## NpO6RhSr (space group P312)
ML-DFT (r2SCAN) results
zero-point vibrational energy (ZPVE): 60 meV per atom

## As4BeMgSi2 (space group I-42m)
ML-DFT (r2SCAN) results
zero-point vibrational energy (ZPVE): 48 meV per atom

## IrO5ScSr2 (space group Cmc2_1)
ML-r²SCAN+U results
zero-point vibrational energy (ZPVE): 58 meV per atom

## O35Ru7Sr8Zn7 (space group Cmmm)
ML-DFT (r2SCAN) results
zero-point vibrational energy (ZPVE): 58 meV per atom

## La2InSbO7 (space group Imma)
ML-DFT (r2SCAN) results
zero-point vibrational energy (ZPVE): 60 meV per atom

## Ag3Cl2F (space group I4/mmm)
ML-DFT (r2SCAN) results
zero-point vibrational energy (ZPVE): 21 meV per atom

## I6Rb2Se (space group Fm-3m)
ML-r²SCAN+rVV10 results
zero-point vibrational energy (ZPVE): 13 meV per atom

## PbZrS3 (space group Pnma)
ML-r²SCAN+rVV10 results
zero-point vibrational energy (ZPVE): 34 meV per atom

## N2Ti3Zn (space group P6_3/mmc)
ML-DFT (r2SCAN) results
zero-point vibrational energy (ZPVE): 64 meV per atom

## As3Cd4Na (space group P4/mmm)
ML-DFT (r2SCAN) results
zero-point vibrational energy (ZPVE): 20 meV per atom

## Ca9Co3O34Rh3W6 (space group Pmmm)
ML-r²SCAN+U results
zero-point vibrational energy (ZPVE): 65 meV per atom

## FK5O16Si4Tb4 (space group I-4)
ML-DFT (r2SCAN) results
zero-point vibrational energy (ZPVE): 71 meV per atom

## CCo3Gd (space group R-3c)
ML-DFT (r2SCAN) results
zero-point vibrational energy (ZPVE): 46 meV per atom

## C8H4MnO4 (space group P2/c)
ML-r²SCAN+rVV10 results
zero-point vibrational energy (ZPVE): 177 meV per atom

## Cd4Te3Se (space group P-43m)
ML-r²SCAN+rVV10 results
zero-point vibrational energy (ZPVE): 20 meV per atom

## O4Sc2Sr (space group C2/m)
ML-DFT (r2SCAN) results
zero-point vibrational energy (ZPVE): 63 meV per atom

## CaNSY (space group R3m)
ML-DFT (r2SCAN) results
zero-point vibrational energy (ZPVE): 47 meV per atom

## Mo2O8Ta (space group Cm)
ML-r²SCAN+U results
zero-point vibrational energy (ZPVE): 71 meV per atom

## KCa2AlZn2S6 (space group I4/mcm)
ML-r²SCAN+rVV10 results
zero-point vibrational energy (ZPVE): 38 meV per atom

## O6Sr2TaYb (space group P2_1/c)
ML-DFT (r2SCAN) results
zero-point vibrational energy (ZPVE): 55 meV per atom

## CoLiNO4 (space group Pnma)
ML-r²SCAN+U results
zero-point vibrational energy (ZPVE): 91 meV per atom

## O5Sb2Ti (space group Pnma)
ML-r²SCAN+U results
zero-point vibrational energy (ZPVE): 62 meV per atom

## AsCdSi (space group R3m)
ML-r²SCAN+rVV10 results
zero-point vibrational energy (ZPVE): 34 meV per atom

## ZnTi3O6 (space group Cmmm)
ML-DFT (r2SCAN) results
zero-point vibrational energy (ZPVE): 66 meV per atom

## AlHfIrRu (space group F-43m)
ML-DFT (r2SCAN) results
zero-point vibrational energy (ZPVE): 36 meV per atom

## AsBaRb (space group Pnma)
ML-DFT (r2SCAN) results
zero-point vibrational energy (ZPVE): 15 meV per atom

## LiSrAlF6 (space group P-31c)
ML-DFT (r2SCAN) results
zero-point vibrational energy (ZPVE): 58 meV per atom

## Li2Ni3Se4 (space group Fmmm)
ML-r²SCAN+rVV10 results
zero-point vibrational energy (ZPVE): 35 meV per atom

## FePbSe2O6 (space group Cmmm)
ML-r²SCAN+U results
zero-point vibrational energy (ZPVE): 58 meV per atom

## Cr5Fe7Y (space group Imm2)
ML-DFT (r2SCAN) results
zero-point vibrational energy (ZPVE): 37 meV per atom

## BeBi2Cs4 (space group R-3m)
ML-DFT (r2SCAN) results
zero-point vibrational energy (ZPVE): 19 meV per atom

## CoLa7RuY2 (space group Imma)
ML-r²SCAN+U results
zero-point vibrational energy (ZPVE): 16 meV per atom